ML-r²SCAN gives cubic Y₂ScAu₆ in Pm3̄, No. 200 a daylight through a 10 nm film of 30 %.

ML-r²SCAN gives La3Ni2Sn4 in C2/m a daylight through a 10 nm film of 30 %.

ML-r²SCAN gives Ti5Nb3In15Mo9 in Pmm2 a daylight through a 10 nm film of 18 %.

ML-r²SCAN predicts that tetragonal KCa₄FeNi₆B₃As₉ in I4/mmm, No. 139 has a daylight through a 10 nm film of 37 %.

ML-r²SCAN predicts that hexagonal Dy₂TaV₆IrRu in P6/mmm, No. 191 has a daylight through a 10 nm film of 16 %.

ML-r²SCAN gives tetragonal ScAl₃Co₈Sn₄ in I4/mmm, No. 139 a daylight through a 10 nm film of 27 %.

ML-r²SCAN gives orthorhombic TiAs₂ in Pnma, No. 62 a daylight through a 10 nm film of 15 %.

ML-r2SCAN+rVV10 predicts that orthorhombic Ba₃Ni₂As₃ in Cmcm, No. 63 has a daylight through a 10 nm film of 42 %.

ML-r²SCAN gives orthorhombic YSiSn₆IrRu₂ in C222₁, No. 20 a daylight through a 10 nm film of 18 %.

ML-r²SCAN gives Ta2Co3Ga in P63/mmc a daylight through a 10 nm film of 19 %.

ML-r²SCAN predicts that Y3CoP7 in Amm2 has a daylight through a 10 nm film of 30 %.

ML-r²SCAN predicts that orthorhombic AuHf₃S₆ in Cmcm, No. 63 has a daylight through a 10 nm film of 56 %.

ML-r²SCAN predicts that Sc5Ge2Bi in I4/mcm has a daylight through a 10 nm film of 31 %.

ML-r²SCAN predicts that orthorhombic Sr₂YAl₁₂Ni₂Rh in Cmcm, No. 63 has a daylight through a 10 nm film of 19 %.

ML-r²SCAN gives tetragonal SrPdIn₅ in P4/mmm, No. 123 a daylight through a 10 nm film of 23 %.

ML-r2SCAN+rVV10 gives orthorhombic LuTe₂ in Cmcm, No. 63 a daylight through a 10 nm film of 56 %.

ML-r²SCAN gives monoclinic ScZr₅Co₆ in C2/m, No. 12 a daylight through a 10 nm film of 22 %.

ML-r²SCAN gives hexagonal Y₃Be₄InCu₁₆ in P6̄m2, No. 187 a daylight through a 10 nm film of 40 %.

ML-r²SCAN predicts that rhombohedral La₆RuCoPt₂ in R3, No. 146 has a daylight through a 10 nm film of 25 %.

ML-r²SCAN predicts that Rh3MgSi in P21/m has a daylight through a 10 nm film of 22 %.

ML-r²SCAN predicts that ScRuN4 in Pbam has a daylight through a 10 nm film of 28 %.

ML-r²SCAN gives monoclinic Y₂MgRh₂Zn₃ in Cm, No. 8 a daylight through a 10 nm film of 27 %.

ML-r²SCAN gives SrPdO(AsO4) in C2/c a daylight through a 10 nm film of 83 %.

ML-r²SCAN gives hexagonal Au₄Ir₂InSi in P6̄m2, No. 187 a daylight through a 10 nm film of 27 %.

ML-r2SCAN+rVV10 gives NaYbCdSb2 in Cmc21 a daylight through a 10 nm film of 46 %.

ML-r²SCAN predicts that Pd3AgGa4 in R3 has a daylight through a 10 nm film of 16 %.

ML-r²SCAN predicts that tetragonal Y₂Eu₂Pt₂O in I4/mmm, No. 139 has a daylight through a 10 nm film of 40 %.

ML-r²SCAN predicts that Mg2MoB6 in P6/mmm has a daylight through a 10 nm film of 38 %.

ML-r²SCAN gives La15TiSi15Tc2Ni6 in R-3m a daylight through a 10 nm film of 25 %.

ML-r2SCAN+rVV10 gives orthorhombic La₃In₁₇ in Immm, No. 71 a daylight through a 10 nm film of 16 %.

ML-r2SCAN+rVV10 predicts that LaSc6Ga4Rh3 in P-31m has a daylight through a 10 nm film of 28 %.

ML-r²SCAN gives cubic ScMgIrPd in F4̄3m, No. 216 a daylight through a 10 nm film of 37 %.